Surrogate-model predictions

## film of BaPd (010) on RuO2 (100)
ML-r2SCAN+rVV10 results
work of separation: 2.14 J/m²

## film of Au (100) on Sr (0001)
ML-r2SCAN+rVV10 results
work of separation: 2.52 J/m²